Estimated by a model fitted to DFT

| Formula | Method | Remark | Result |
|---|---|---|---|
| hexagonal YCo₅(11-21)/cubic PrMg₂(110) | ML-r²SCAN+rVV10 | - | work of separation per unit area 3.05 J/m^2 |
| TaN(11-20) [P-62m]/tetragonal AgInSe₂(110) | ML-r²SCAN+rVV10 | this method failed a lab check: work of separation | work of separation per unit area 0.59 J/m^2 |
| cubic ThGe(100)/hexagonal SrCuAs(0001) | ML-r²SCAN+rVV10 | this method failed a lab check: work of separation | work of separation per unit area 0.74 J/m^2 |
| hexagonal AuSn(10-11)/tetragonal TaTe₄(100) | ML-r²SCAN+rVV10 | - | work of separation per unit area 0.73 J/m^2 |
| orthorhombic TiSi(110)/cubic C(110) | ML-r²SCAN+rVV10 | this method failed a lab check: work of separation | work of separation per unit area 3.94 J/m^2 |
| tetragonal HfH₂(101)/cubic LiTl(100) | ML-r²SCAN+rVV10 | - | work of separation per unit area 1.35 J/m^2 |
| hexagonal Ta₂GaC(0001)/cubic InP(111)B | ML-r²SCAN+rVV10 | this method failed a lab check: work of separation | work of separation per unit area 3.66 J/m^2 |
| Zn(0001)/Al-ended AlB₂(0001) interface | ML-r²SCAN+rVV10 | this method has passed no lab check, and failed one on pairs that react | interface separation energy 1.29 J/m^2 |
| rhombohedral AlF₃(10-11)/orthorhombic BeO₂H₂(001) | ML-r²SCAN+rVV10 | - | work of separation per unit area 1.11 J/m^2 |
| tetragonal Sn(110)/cubic PaIr₃(100) | ML-r²SCAN+rVV10 | - | work of separation per unit area 3.72 J/m^2 |
| Pm-3m LuMg(111) on Fm-3m ThN(111) | ML-r²SCAN+rVV10 | - | work of separation per unit area 2.11 J/m^2 |
| hexagonal NiSb(0001)/cubic LaCd(110) | ML-r²SCAN+rVV10 | - | work of separation per unit area 2.83 J/m^2 |
| P6/mmm YSi2(11-20) on Fm-3m Co2FeSi(111) | ML-r²SCAN+rVV10 | - | work of separation per unit area 4.1 J/m^2 |
| cubic Na(110)/hexagonal SrPd₅(0001) | ML-r²SCAN+rVV10 | - | work of separation per unit area 2.1 J/m^2 |
| cubic LaTe(100)/orthorhombic YSi(111) | ML-r²SCAN+rVV10 | - | work of separation per unit area 1.32 J/m^2 |
| rhombohedral NaLuS₂(10-14)/monoclinic Bi₂O₃(10-1) | ML-r²SCAN+rVV10 | - | work of separation per unit area 0.62 J/m^2 |
| cubic CoAl(110)/tetragonal LaCuOS(102) | ML-r²SCAN+rVV10 | this method failed a lab check: work of separation | work of separation per unit area 1.31 J/m^2 |
| cubic PdAs₂(111)/cubic Ni(111) | ML-r²SCAN+rVV10 | - | work of separation per unit area 3.16 J/m^2 |
| P6/mmm TiB2(0001) on P6222 TaGe2(10-11) | ML-r²SCAN+rVV10 | - | work of separation per unit area 4.31 J/m^2 |
| tetragonal TiGa₃(112)/cubic LaRu₂(110) | ML-r²SCAN+rVV10 | - | work of separation per unit area 3.29 J/m^2 |
| V(110)/HfC(001) interface | ML-r²SCAN+rVV10 | this method has passed no lab check, and failed one on pairs that react | interface separation energy 3.84 J/m^2 |
| Pm-3m YZn(100) on P63/mcm Nb5N6(10-10) | ML-r²SCAN+rVV10 | - | work of separation per unit area 4.57 J/m^2 |
| P63/mmc Pr(0001) on P63/mmc Os(10-11) | ML-r²SCAN+rVV10 | - | work of separation per unit area 4.05 J/m^2 |
| rhombohedral Bi₂Se₃(0001)/trigonal Hf₂N₂S(01-11) | ML-r²SCAN+rVV10 | - | work of separation per unit area 0.27 J/m^2 |